Surrogate-model predictions

At the surrogate r2SCAN+rVV10 level, an ErMg(100)/SrHfO₃(010) stack (remark: this method failed a lab check: work of separation) shows a work of separation of 2.02 J m⁻².
At the surrogate r2SCAN+rVV10 level, a TaN(101̄0) (P6̄2m)/TaGe₂(101̄0) stack shows a work of separation of 3.99 J m⁻².